ML estimates for materials that may not exist

crystalline NbTiN2 on amorphous Al2O3 with 2 O/nm² between them; ML-r²SCAN (remark: a learned potential made the glass); unrelaxed work of separation: 2.8 J/m2
Be3Sc deposited on amorphous HfO2, interfacial oxygen 2 nm⁻²; ML-r²SCAN (remark: a learned potential made the glass); unrelaxed work of separation: 3.8 J/m2
WCu deposited on amorphous ZrO2; ML-r²SCAN (remark: a learned potential made the glass); unrelaxed work of separation: 1.8 J/m2
crystalline Al3Co deposited on amorphous Al2O3; ML-r²SCAN (remark: a learned potential made the glass); unrelaxed work of separation: 1.6 J/m2
crystalline HfTaN2 on amorphous HfSiO4; ML-r²SCAN (remark: a learned potential made the glass); unrelaxed work of separation: 0.8 J/m2
Cd3Ta deposited on amorphous Al2O3; ML-r²SCAN (remark: a learned potential made the glass); unrelaxed work of separation: 0.7 J/m2
W3Hf on amorphous HfO2; ML-r²SCAN (remark: a learned potential made the glass); unrelaxed work of separation: 3.4 J/m2
Re3Cu deposited on amorphous HfO2; ML-r²SCAN (remark: a learned potential made the glass); unrelaxed work of separation: 2.0 J/m2